Estimates for ideal, clean interfaces

MoN (10-10) on OsP2 (101) / estimated r²SCAN+rVV10 (remark: this method failed a lab check: work of separation) / work of interfacial separation 3.2 J/m²
AlInN2 (100) [wurtzite (11-20)] on CaZrO3 (010) / estimated r²SCAN+rVV10 / work of interfacial separation 2.7 J/m²